ML-r2SCAN+rVV10 gives Sc<sub>3</sub>Si(210) (P4<sub>2</sub>/n) a vacuum work function of 3.45 eV.
ML-DFT-r2SCAN predicts that Sc<sub>2</sub>Co<sub>15</sub>W<sub>7</sub>(121) (Immm) has a vacuum work function of 4.39 eV.
ML-DFT-PBEsol gives Pr<sub>2</sub>LuO<sub>2</sub>(103) (I4/mmm) a vacuum work function of 2.89 eV.
ML-DFT-r2SCAN gives the (103) surface of La3Al4Ga4 (Immm) a vacuum work function of 3.74 eV.
ML-DFT-r2SCAN predicts that CuGa<sub>3</sub>(111) (Pm-3m) has a vacuum work function of 4.27 eV.
ML-DFT-r2SCAN predicts that the (100) surface of Ba2Ni3Ge2 (Pmma) has a vacuum work function of 2.79 eV.
ML-DFT-r2SCAN gives Lu<sub>3</sub>Si<sub>4</sub>(112) (Immm) a vacuum work function of 3.92 eV.
ML-DFT-PBEsol gives ZrMnAl(011) (Imma) a vacuum work function of 3.64 eV.
ML-DFT-r2SCAN gives the (01-12) surface of Y8Ti3Nb2N15 (P3m1) a vacuum work function of 2.63 eV.
ML-DFT-r2SCAN predicts that the (10-10) surface of Hf3Cr3Bi2 (R32) has a vacuum work function of 3.89 eV.
ML-DFT-r2SCAN gives the (51-1) surface of Ca8SrMg2 (C2/m) a vacuum work function of 2.96 eV.
ML-DFT-r2SCAN gives Zn<sub>2</sub>FeSn(101) (I4/mmm) a vacuum work function of 4.34 eV.
ML-DFT-r2SCAN gives LaThN(111) (P4/nmm) a vacuum work function of 2.73 eV.
ML-DFT-r2SCAN gives Rb<sub>2</sub>Pd<sub>3</sub>(011) (Ibam) a vacuum work function of 2.00 eV.
ML-DFT-r2SCAN gives the (111) surface of ScNi2Ge (Fm-3m) a vacuum work function of 3.75 eV.
ML-DFT-r2SCAN predicts that the (11-20) surface of TiTa2VC2 (P3m1) has a vacuum work function of 3.91 eV.